Learned estimates of DFT results for materials that may not exist (not simulated directly):

ML-DFT-r2SCAN run on orthorhombic C3 La1 Rh3 [Pmna] finished: plasma frequency ωp = 3.02 eV
ML-DFT-r2SCAN run on Fe2Co3CuPd10Ru [P6322] finished: plasma frequency ωp = 4.26 eV
ML-DFT-r2SCAN run on tetragonal Ag1 Sc2 Zn1 [P4/mmm] finished: plasma frequency ωp = 4.49 eV
ML-DFT-r2SCAN run on rhombohedral Ge4 Pd3 [R-3m] finished: plasma frequency ωp = 6.32 eV
ML-DFT-r2SCAN run on rhombohedral La2 Rh1 Sr1 [R3m] finished: plasma frequency ωp = 2.39 eV
ML-DFT-r2SCAN run on tetragonal Al4 Cr1 Ga1 Nb8 Pt6 [I4mm] finished: plasma frequency ωp = 3.17 eV
ML-DFT-r2SCAN run on C3NiIr2In2Ga [Amm2] finished: plasma frequency ωp = 3.62 eV
ML-DFT-r2SCAN run on GdScNi2Rh2 [P63/mmc] finished: plasma frequency ωp = 3.44 eV
ML-DFT-r2SCAN run on rhombohedral Fe3 Nb8 [R-3] finished: plasma frequency ωp = 2.40 eV
ML-DFT-r2SCAN run on cubic Ga1 La4 Mo1 [F-43m] finished: plasma frequency ωp = 1.63 eV
ML-DFT-r2SCAN run on monoclinic Fe3 Pd3 Rh2 [C2/m] finished: plasma frequency ωp = 4.59 eV
ML-r2SCAN+rVV10 run on Ba6La3AsS2 [Pm-3m] finished: plasma frequency ωp = 2.08 eV